amorphous Te57Hf43 oxide; ML-r2SCAN+rVV10 (remark: a learned potential made the glass); energy of formation ΔEf: -2.19 eV per atom
CdCu on amorphous ZrO2; ML-r2SCAN (remark: a learned potential made the glass); unrelaxed work of separation: 0.57 J m⁻²
Cu6ZnGe6 (copper zinc germanide) (#71); ML-r2SCAN; bulk modulus K: 106 GPa
InxAl1−xAs (x = 0.0625)–AlxGa1−xAs (x = 0.0625) heterointerface (substrate: Si0.5Ge0.5(110)); ML-HSE06 + SOC (remark: this method failed a lab check); valence band step from Al0.0625Ga0.9375As to In0.0625Al0.9375As: -0.46 eV
YRh2(100) on AgCd2GaS4(100); ML-r2SCAN+rVV10 with HSE06 band edges (remark: this method failed a lab check); Schottky barrier height for electrons: 0.35 eV
c-BN(001) contacted by yttrium monosilicide; ML-r2SCAN with HSE06 band edges (remark: this method failed a lab check); Schottky barrier height for electrons: 3.39 eV
Sc2NiB6 (scandium nickel boride) (#55), (021) slab; an ML model of the study of adsorption in HSE06 (starting from r2SCAN+rVV10's structures); ΔE_H* (HSE06): -1.16 eV
melt-quenched amorphous Si0.58Al0.25Ti0.17O1.875; ML-r2SCAN (remark: a learned potential made the glass); zero-frequency dielectric constant: 5.91
Ni2Ge on GaN(000-1); ML-r2SCAN; interfacial energy per unit area (γ_int): 1.76 J m⁻²
Ti3VN5 (titanium vanadium nitride) (#8), (010) slab; ML-RPBE; sulfur adsorption energy calculated with the RPBE functional: -0.53 eV
BInO2 (#194), (20-21) slab; ML-r2SCAN+rVV10; surface energy: 0.34 J m⁻²
InxAl1−xSb (x = 0.8125)–Al0.875Ga0.125As0.25P0.75 heterointerface (substrate: AlAs0.875Sb0.125(001)); ML-HSE06 + SOC (remark: this method failed a lab check); conduction band step from In0.8125Al0.1875Sb to Al0.875Ga0.125As0.25P0.75: -0.01 eV